Properties predicted by machine learning for possibly hypothetical materials (not calculations):

| Formula | Symmetry | Case | Theory | Ionization potential [eV] |
|---|---|---|---|---|
| GaScO3 | P63cm | (10-10) surface, from the bulk band edges | ML-r2SCAN | 6.31 |